{"compound": "Sr7Sb2F20", "space_group": "Imm2", "method": "ML-r²SCAN+rVV10", "remark": "without LO-TO splitting", "highest Γ-point phonon frequency [1/cm]": 477}
{"compound": "CuMg3O7", "space_group": "#148", "method": "ML-r²SCAN+U", "remark": "without LO-TO splitting", "highest Γ-point phonon frequency [1/cm]": 858}
{"compound": "ZnFe4F14", "space_group": "#39", "method": "ML-r²SCAN+U", "remark": "without LO-TO splitting", "highest Γ-point phonon frequency [1/cm]": 653}
{"compound": "AcCuZnP2", "space_group": "#174", "method": "ML-r²SCAN", "remark": "without LO-TO splitting", "highest Γ-point phonon frequency [1/cm]": 308}
{"compound": "(SiH6N3)(BF4)", "space_group": "R3m", "method": "ML-r²SCAN+rVV10", "remark": "without LO-TO splitting", "highest Γ-point phonon frequency [1/cm]": 3670}
{"compound": "Sc3Sn2Pb6I23Cl2", "space_group": "#17", "method": "ML-r²SCAN+rVV10", "remark": "without LO-TO splitting", "highest Γ-point phonon frequency [1/cm]": 250}
{"compound": "SrGa2As2", "space_group": "#194", "method": "ML-r²SCAN", "remark": "without LO-TO splitting", "highest Γ-point phonon frequency [1/cm]": 249}
{"compound": "Sm3(AlO3)S3", "space_group": "#2", "method": "ML-r²SCAN", "remark": "without LO-TO splitting", "highest Γ-point phonon frequency [1/cm]": 724}
{"compound": "BaPoO3", "space_group": "#12", "method": "ML-PBE0", "remark": "without LO-TO splitting", "highest Γ-point phonon frequency [1/cm]": 637}
{"compound": "RbNbWO6", "space_group": "Cc", "method": "ML-r²SCAN", "remark": "without LO-TO splitting", "highest Γ-point phonon frequency [1/cm]": 979}
{"compound": "NiSb3O6", "space_group": "#55", "method": "ML-r²SCAN+U", "remark": "without LO-TO splitting", "highest Γ-point phonon frequency [1/cm]": 754}
{"compound": "Sr4RhNbO8", "space_group": "#65", "method": "ML-r²SCANh", "remark": "without LO-TO splitting", "highest Γ-point phonon frequency [1/cm]": 851}